According to ML-HSE, As vacancy in Ca2CdGa8As9P in F-43m (remark: further charges may be stable) has a (+1/0) level relative to the valence band maximum of 0.77 eV.

At the ML-HSE level, the F_O defect in AgScO2 in R-3m (remark: further charges may be stable) shows a (+1/0) level relative to the valence band maximum of 3.01 eV.